1. amorphous Al59S41 oxynitride with 27% N: ML-DFT-r2SCAN (remark: a learned potential made the glass) predicted E_g (with band tails) 3.3 eV
2. amorphous Ge27Si9Se64 (at.%): ML-r²SCAN+D3 (remark: a learned potential made the glass) predicted band gap (tail states excluded) 1.7 eV
3. amorphous Si12Se88 (at.%): ML-DFT-HSE06 (remark: a learned potential made the glass) predicted band gap (tail states excluded) 2.4 eV
4. amorphous Ga36Si53As11 (at.%): ML-r²SCAN+D3 (remark: a learned potential made the glass) predicted band gap (tail states excluded) 1.8 eV
5. glassy Sc0.41Al0.38Ti0.21O1.605: ML-DFT-HSE06 (remark: a learned potential made the glass) predicted E_g (with band tails) 4.5 eV
6. amorphous Ge0.87Sr0.09Mg0.04O1.41N0.31: ML-DFT-HSE06 (remark: a learned potential made the glass) predicted E_g (with band tails) 3.7 eV
7. amorphous Si0.89Mg0.11O1.67N0.15: ML-DFT-HSE06 (remark: a learned potential made the glass) predicted E_g (with band tails) 5.1 eV
8. amorphous Ge29Si12Sb14S45 (at.%): ML-DFT-HSE06 (remark: a learned potential made the glass) predicted band gap (tail states excluded) 2.0 eV